Machine-learning estimates, not calculations

At the surrogate HSE06 level, the nearest-neighbour configuration of C at a site normally held by N and Fe occupying one Al site in wurtzite AlN shows a binding energy with pair and constituents neutral of 0.88 eV. At the ML-estimated HSE06 level, an extra, interstitial Cu atom next to a N_i interstitial in diamond cubic Si (space group Fd-3m) shows an energy released by the reaction Cu_i(+1) + N_i(+1) → Cu_i–N_i(+2) of 0.27 eV. According to ML-estimated HSE06, Al substituting for B and Li at a site normally held by B side by side in zinc-blende BN has a binding energy with pair and constituents neutral of 0.44 eV. At the ML-HSE06 level, Be substituting for Al with Ge occupying one Al site as its nearest neighbour in alpha-Al2O3 shows a binding energy of the pair in charge state +2 of -0.12 eV. According to ML-DFT-HSE06, vanadium in an interstitial position next to a La substitutional on Si in β-N4Si3 (space group P6_3/m, No. 176) has a binding energy (positive if they attract) (Fermi level at the conduction band's bottom) of -0.08 eV. According to surrogate HSE06, a nearest-neighbor pair of interstitial Fe and an Al atom occupying a Ga site in wurtzite GaN (space group P63mc) has a neutral complex dissociation energy of 0.04 eV. At the surrogate HSE06 level, the 1NN complex of the H_i defect with a single Cl atom replacing As in zinc-blende AlAs shows a binding energy at E_F = mid-gap of 1.6 eV. According to estimated HSE06, the As_O-V_O pair in monoclinic HfO2 has an energy lowering upon pairing, As_O(-1) + v_O(-2) → As_O–v_O(-3) of 0.64 eV. According to surrogate HSE06, one P atom in place of a host Mg atom and a single O vacancy side by side in rock-salt MgO has a binding energy (positive if they attract) (P_Mg(+3) + v_O(+1) → P_Mg–v_O(+4)) of -0.7 eV. According to ML-HSE06, a nearest-neighbor pair of a Li_i interstitial and a Cr atom at an interstitial site in zinc-blende SiGe (space group F-43m) (an ordered alloy) has a E_B (neutral) of 0.38 eV. According to ML-predicted HSE06, the C-on-La substitution immediately neighbouring the C-on-La substitution in hexagonal La2O3 has a binding energy for all-neutral constituents of 3.64 eV. At the ML-estimated HSE06 level, Co on C's site next to O on C's site in cubic diamond (C) shows a E_B (neutral) of 4.15 eV. At the ML-HSE06 level, Te on the C site beside As substituting for Si in 4H-SiC (space group P63mc) shows an association energy for As_Si(+1) + Te_C(0) + e⁻ → As_Si–Te_C(0) of 0.55 eV. According to ML-predicted HSE06, substitutional Ti on the Sn sublattice next to a Li_i interstitial in rutile SnO2 has an equilibrium binding energy at the conduction band's bottom of 0.2 eV. At the surrogate HSE06 level, the As-on-Ga substitution in the first coordination shell of one Be atom in place of a host Ga atom in zinc-blende GaAs shows an equilibrium binding energy at the valence band's top of 0.52 eV. According to estimated HSE06, Al on Ge's site next to Si on Ge's site in rutile GeO2 has a fixed-charge binding energy (q = 0) of 0.14 eV.